ML estimates for real and hypothetical materials (not simulated directly).

Within ML-r2SCAN with HSE06 band edges, a Zn_i center in zinc disulfate [P-1] (in the growth that favours it most) (remark: further charges may be stable) is found to have an energy of defect formation with the Fermi level at the gap centre of 2.7 eV. A Sb_Te center in BiAsTe3 [P2_1/m] was studied in an ML model of the study of a defect (r2SCAN+rVV10, against HSE06's band edges) (remark: further charges may be stable), where its defect formation energy for a midgap Fermi level, minimized over the allowed atomic chemical potentials equals 0.6 eV. Gd on Ag's site in Ag2Ga2Te3S [C2] was studied in an ML model of the study of a defect (r2SCAN+rVV10, against HSE06's band edges) (remark: further charges may be stable), where its defect formation energy for a midgap Fermi level, minimized over the allowed atomic chemical potentials equals 2.4 eV. Within an ML model of the study of a defect (r2SCAN, against HSE06's band edges), Ir on Si's site in Ti3SiO8 [C222] (remark: further charges may be stable) is found to have a defect formation energy for a midgap Fermi level, minimized over the allowed atomic chemical potentials of 0.8 eV. Within ML-r2SCAN+rVV10 with HSE06 band edges, a Si_S center in ZnSi8S [R3m] (in the growth that favours it most) (remark: further charges may be stable) is found to have an energy of defect formation with the Fermi level at the gap centre of 1.5 eV. Within ML-r2SCAN with HSE06 band edges, a W_Ta center in tantalum pentoxide [C2/c] (in the growth that favours it most) (remark: further charges may be stable) is found to have an energy of defect formation with the Fermi level at the gap centre of -0.4 eV. Within ML-r2SCAN with HSE06 band edges, a S_Te center in Ag2CdGeTe2S2 [C2] (in the growth that favours it most) (remark: further charges may be stable) is found to have an energy of defect formation with the Fermi level at the gap centre of 0.0 eV. Within ML-r2SCAN with HSE06 band edges, a S_Te center in ordered ZnTe0.2S0.8 [I-4m2] (in the growth that favours it most) (remark: further charges may be stable) is found to have an energy of defect formation with the Fermi level at the gap centre of -0.2 eV. An In_i center in barium indium oxide BaIn2O4 [P2_1/c] (in the growth that favours it most) was studied in ML-r2SCAN with HSE06 band edges (remark: further charges may be stable), where its energy of defect formation with the Fermi level at the gap centre equals 0.2 eV. Within ML-r2SCAN+rVV10 with HSE06 band edges, a Mg_Rb center in Rb12P10W2Se41 [P2_12_12_1] (in the growth that favours it most) (remark: further charges may be stable) is found to have an energy of defect formation with the Fermi level at the gap centre of 1.5 eV. A H_i center in BaSrYTaO6 [P2_1] (in the growth that favours it most) was studied in ML-r2SCAN with HSE06 band edges (remark: further charges may be stable), where its energy of defect formation with the Fermi level at the gap centre equals 0.8 eV. A Zn_Hg center in ordered Hg0.5Zn0.5S [R3m] (in the growth that favours it most) was studied in ML-r2SCAN+rVV10 with HSE06 band edges (remark: further charges may be stable), where its energy of defect formation with the Fermi level at the gap centre equals -0.1 eV.